# A fitted model's guesses for known or invented materials (not calculations)

With ML-r2SCAN+rVV10, we obtain for BaCaMgSe3 (space group Pnma) (at 300 K) a frequency below which phonons contribute 90% of κL of 116 cm^-1.

Calculations on Mg2FeMoS6 (magnesium iron molybdenum sulfide) (space group P1, #1) (300 K) with ML-r2SCAN+U yield a frequency below which phonons contribute 90% of κL of 119 cm^-1.